Estimates, from a fitted model

For each compound: ML-estimated forbidden gap [eV]; ML-estimated coefficient of thermal conductivity [W/(m K)]
Sr4S7: 2.6, 2.5
CaCuN (space group P63/mmc): 1.5, 6.1
ZrO0.89P0.04N0.96: 2.9, 5.5
Ce0.89Gd0.11O2 (space group Fm-3m): 3.1, 7.7
Li0.25Na0.75I (space group P63mc): 5.4, 0.80
K2Cd3Ge2Se8: 2.2, 0.69
Ca2CdSe3: 2.7, 1.5
Li15Dy4Al3Cd2S20: 3.4, 1.4